Surrogate-model predictions

* SiC (P63mc), vanadium migration by the interstitial mechanism, 4H, charge +3: ML-predicted DFT (r2SCAN) migration barrier 2.47 eV
* monoclinic HfO2 (P21/c), extra, interstitial Cu atom beside a Cr interstitial: surrogate HSE06 (remark: shallow levels aren't counted) energy of the +6/+5 transition below the conduction band bottom 5.02 eV
* diamond cubic Si (Fd-3m), interstitial Cr paired with a N interstitial: estimated HSE06 neutral binding energy 2.17 eV
* wurtzite GaN (P63mc), S on N's site next to a vacancy of N: ML-HSE06 binding energy (attraction positive) for S_N(+1) + v_N(0) → S_N–v_N(+1) 0.42 eV
* α-quartz SiO2, Sc on Si's site next to Sn on Si's site: estimated HSE06 complex binding energy with E_F at the conduction band's bottom -1.07 eV
* α-Al2O3, one S atom in place of a host O atom and an extra Cl atom between lattice sites side by side: ML-predicted HSE06 binding energy associated with S_O(0) + Cl_i(-1) → S_O–Cl_i(-1) 0.54 eV
* monoclinic ZrO2, As_O-Cd_Zr pair: ML-predicted HSE06 defect-pair binding energy for As_O(+5) + Cd_Zr(-2) → As_O–Cd_Zr(+3) 3.48 eV
* beta-Ga2O3 (C2/m), N_O-Co_i complex: surrogate HSE06 neutral-state association energy 2.38 eV
* bixbyite In2O3 (Ia-3), interstitial Be next to interstitial vanadium (V, which isn't a vacancy): ML-estimated HSE06 (remark: shallow levels aren't counted) charge-state transition level (3+/2+) under the CBM 0.31 eV